Machine-learning estimates, not calculations

surrogate HSE06 predicts that S on N's site next to Ta on Ga's site in wurtzite GaN in P63mc (remark: shallow levels aren't counted) has a +2/+1 level relative to the VBM of 2.12 eV.
ML-HSE06 predicts that interstitial H next to interstitial Na in low quartz (SiO2) (remark: shallow levels aren't counted) has a location of ε(+2/0) above the valence band edge of 3.68 eV.
ML-HSE06 predicts that Mn on Al's site next to Mn on Al's site in wurtzite AlN (remark: shallow levels aren't counted) has a +1/0 ionization level above the VBM of 1.24 eV.
estimated HSE06 gives Si on the Al sublattice with W occupying one Al site as its nearest neighbour in α-Al2O3 (remark: shallow levels aren't counted) a transition level above valence band (-1/-2) of 6.99 eV.
surrogate HSE06 gives a complex of P at a Ga site and a Mn_i interstitial in beta-Ga2O3 (remark: shallow levels aren't counted) a ε(+3/+2) − E_V of 2.81 eV.
surrogate HSE06 gives the P-on-Zr substitution next to C on the O sublattice in HfZrO4 in Pc (an ordered alloy) (remark: shallow levels aren't counted) a thermodynamic charge transition level (+3/-1) from the valence band of 3.15 eV.
estimated HSE06 predicts that interstitial H next to interstitial K in zinc-blende GaSb (remark: shallow levels aren't counted) has a +2/0 thermodynamic level (from VBM) of 0.16 eV.
ML-estimated HSE06 predicts that the H_i defect paired with substitutional I on the O site at nearest-neighbour distance in ferroelectric orthorhombic HfO2 (remark: shallow levels aren't counted) has a +2/0 ionization level above the VBM of 3.77 eV.
surrogate HSE06 predicts that C replacing an O atom next to Cl in place of one O atom in bixbyite In2O3 (remark: shallow levels aren't counted) has a transition level above valence band (+3/+1) of 2.39 eV.
ML-estimated HSE06 predicts that the nearest-neighbour configuration of one F atom in place of a host O atom and interstitial Cu in rock-salt MgO (remark: shallow levels aren't counted) has a transition level above valence band (+3/+2) of 1.9 eV.
estimated HSE06 predicts that B at a site normally held by Ga immediately neighbouring F at a site normally held by P in zinc-blende GaP (remark: shallow levels aren't counted) has a (+1/0) level measured from the valence band maximum of 1.09 eV.
estimated HSE06 predicts that Ti at a site normally held by La paired with one W atom in place of a host La atom at nearest-neighbour distance in hexagonal La2O3 (remark: shallow levels aren't counted) has a -3/-4 level relative to the VBM of 4.93 eV.
ML-estimated HSE06 predicts that a complex of a rhenium atom occupying a calcium site and interstitial calcium in α-CaF2 (remark: shallow levels aren't counted) has a transition level above valence band (0/-1) of 8.78 eV.
ML-estimated HSE06 predicts that N substituting for O and a single Li interstitial side by side in bixbyite Y2O3 (remark: shallow levels aren't counted) has a +5/+3 ionization level above the VBM of 1.09 eV.
ML-estimated HSE06 gives one Pd atom in place of a host C atom and Be at a site normally held by C on neighbouring sites in diamond (remark: shallow levels aren't counted) a +2/+1 level, VBM-referenced of 0.06 eV.
ML-predicted HSE06 predicts that K on Si's site next to N on O's site in zircon-type ZrSiO4 (remark: shallow levels aren't counted) has a transition level for -3/-4 relative to the VBM of 4.62 eV.
surrogate HSE06 predicts that F on O's site next to Zn on Hf's site in hafnon, HfSiO4 (remark: shallow levels aren't counted) has a location of ε(-1/-3) above the valence band edge of 6.3 eV.
ML-HSE06 predicts that the nearest-neighbour pair of the Cr interstitial and substitutional Be on the Al site in zinc-blende AlAs (remark: shallow levels aren't counted) has a transition level above valence band (0/-1) of 1.9 eV.
ML-estimated HSE06 predicts that the 1NN complex of Mn at an interstitial site with B on the Al sublattice in rhombohedral LaAlO3 in R-3c (remark: shallow levels aren't counted) has a transition level above valence band (+4/+3) of 1.11 eV.
estimated HSE06 predicts that Fe at a Zn site paired with a Hf_Ga substitution in crystalline InGaZnO4, with Ga and Zn ordered in rows (remark: shallow levels aren't counted) has a +2/+1 thermodynamic level (from VBM) of 1.77 eV.
surrogate HSE06 gives Ca at a Ga site paired with a vacancy on the As site in zinc-blende GaAs (remark: shallow levels aren't counted) a transition level above valence band (+2/0) of 0.23 eV.
surrogate HSE06 gives a complex of Be at a Si site and Na substituting for Si in β-Si3N4 (remark: shallow levels aren't counted) a ε(-1/-2) above the valence band maximum of 1.76 eV.
ML-HSE06 gives gold replacing a silicon atom paired with a copper atom at an interstitial site in silicon (remark: shallow levels aren't counted) a ε(0/-1) above the valence band maximum of 0.74 eV.
surrogate HSE06 gives a complex of a Cu_i interstitial and an extra, interstitial potassium atom in bulk 2H-MoS2 (remark: shallow levels aren't counted) a E(+1/0) − E_VBM of 0.89 eV.
estimated HSE06 gives an iron atom occupying a zirconium site next to niobium at a zirconium site in monoclinic ZrO2 (remark: shallow levels aren't counted) a ε(-2/-3) − E_V of 4.83 eV.
surrogate HSE06 gives substitutional aluminum on the silicon sublattice next to an extra, interstitial fluorine atom in 3C-SiC (remark: shallow levels aren't counted) a thermodynamic charge transition level (0/-2) from the valence band of 1.48 eV.
surrogate HSE06 predicts that the first-neighbour pair formed by the Ce vacancy and the Be_Ce substitutional defect in ceria (CeO2) in Fm-3m (remark: shallow levels aren't counted) has a transition level above valence band (-4/-6) of 2.1 eV.
ML-predicted HSE06 predicts that the 1NN complex of one Hf atom in place of a host Sc atom with Be on the Sc sublattice in bixbyite Sc2O3 (remark: shallow levels aren't counted) has a (+1/0) level measured from the valence band maximum of 0.83 eV.
estimated HSE06 predicts that an extra Fe atom between lattice sites as a nearest neighbour of Be on the B sublattice in cubic BN (remark: shallow levels aren't counted) has a ε(0/-1) − E_V of 4.98 eV.
surrogate HSE06 predicts that Na on Cu's site next to interstitial Mn in cuprite Cu2O (remark: shallow levels aren't counted) has a (+1/0) level measured from the valence band maximum of 1.49 eV.
estimated HSE06 predicts that substitutional Na on the B site paired with F on the As sublattice at nearest-neighbour distance in c-BAs (remark: shallow levels aren't counted) has a thermodynamic charge transition level (0/-1) from the valence band of 1.22 eV.
ML-predicted HSE06 predicts that Zn in place of one Ge atom paired with a missing O atom in alpha-quartz GeO2 (remark: shallow levels aren't counted) has a transition level for 0/-1 relative to the VBM of 4.03 eV.